# Values estimated by a neural network for real and hypothetical materials (not calculations)

KTaO3–BiY0.5Al0.5O3 heterointerface on a (001) PbSnO3 substrate / an ML model of a dielectric-dependent hybrid+SOC (remark: this method failed a lab check) / barrier height for electrons going from KTaO3 to BiAl0.5Y0.5O3 0.24 eV
β-Al0.25In0.25Ga1.5O3–β-AlGa0.75In0.25O3 heterointerface on a (001) β-Al0.25Ga1.75O3 substrate / an ML model of a dielectric-dependent hybrid+SOC (remark: this method failed a lab check) / barrier height for electrons going from β-Al0.25In0.25Ga1.5O3 to β-AlIn0.25Ga0.75O3 0.53 eV